Estimates for ideal, clean interfaces

When R-3m PtTe(0001) on Fm-3m Cu(110) is calculated with surrogate r2SCAN+rVV10, the W_sep is 1.6 J m⁻².

When cubic SrZrO3(110) with a monoclinic CuAl(001) overlayer is calculated with surrogate r2SCAN+rVV10 (remark: this method failed a lab check: work of separation), the W_sep is 1.6 J m⁻².

When tetragonal W2B(101) with a rhombohedral Bi(01-12) overlayer is calculated with surrogate r2SCAN+rVV10, the W_sep is 2.4 J m⁻².

We ran surrogate r2SCAN+rVV10 on cubic SrO(100) with a cubic Ir(111) overlayer (remark: this method failed a lab check: work of separation) and found that its W_sep is 1.1 J m⁻².

We ran surrogate r2SCAN+rVV10 on tetragonal Sr2ZnN2(001) with a hexagonal Mg(0001) overlayer (remark: this method failed a lab check: work of separation) and found that its W_sep is 0.8 J m⁻².

When orthorhombic RuGa2(001) with a hexagonal Mg(0001) overlayer is calculated with surrogate r2SCAN+rVV10 (remark: this method failed a lab check: work of separation), the W_sep is 2.1 J m⁻².

When Pm-3m HfIr3(111) on R-3c Fe2O3(01-12) is calculated with surrogate r2SCAN+rVV10 (remark: this method failed a lab check: work of separation), the W_sep is 2.5 J m⁻².

When body-centered tetragonal In(110) with a hexagonal Ti2GaC(0001) overlayer is calculated with surrogate r2SCAN+rVV10, the W_sep is 3 J m⁻².